Neural-network predictions

| Formula | Functional | Remark | Refractive index at 633 nm |
|---|---|---|---|
| amorphous Nb39Ti38Ge23 oxide | ML-r2SCAN with HSE06's shift | a learned potential made the glass; this method failed a lab check | 2.132 |
| amorphous 69.4HfO2·13.5Al2O3·12.9ZrO2·4.1Nb2O5 | ML-r2SCAN with HSE06's shift | a learned potential made the glass; this method failed a lab check | 2.053 |
| a-Si-Hf-O-N (cation ratio Si:Hf = 95:5, N/(N+O) = 0.33) | ML-r2SCAN with HSE06's shift | a learned potential made the glass; this method failed a lab check | 1.692 |
| amorphous S63Zn25Si12 oxide | ML-r2SCAN with HSE06's shift | a learned potential made the glass; this method failed a lab check | 1.603 |
| amorphous Al0.59Si0.25Nb0.16O0.11N1.116 | ML-r2SCAN with HSE06's shift | a learned potential made the glass; this method failed a lab check | 2.244 |
| amorphous 67Bi2O3·11.6Li2O·21.4ZrO2 | ML-r2SCAN with HSE06's shift | a learned potential made the glass; this method failed a lab check | 2.319 |
| amorphous 57.9SiO2·25.8La2O3·16.4ZrO2 | ML-r2SCAN with HSE06's shift | a learned potential made the glass; this method failed a lab check | 1.839 |
| amorphous 55.3Nb2O5·20.2Y2O3·24.6TiO2 | ML-r2SCAN with HSE06's shift | a learned potential made the glass; this method failed a lab check | 2.164 |
| amorphous (ZrO2)0.75(TeO2)0.2(GeO2)0.05 | ML-r2SCAN with HSE06's shift | a learned potential made the glass; this method failed a lab check | 2.150 |
| amorphous WO2.108N0.595 | ML-r2SCAN with HSE06's shift | a learned potential made the glass; this method failed a lab check | 2.190 |
| amorphous Si0.88Ca0.12O0.752N0.752 | ML-r2SCAN with HSE06's shift | a learned potential made the glass; this method failed a lab check | 1.784 |
| amorphous Ti0.76Al0.24O1.081N0.533 | ML-r2SCAN with HSE06's shift | a learned potential made the glass; this method failed a lab check | 2.535 |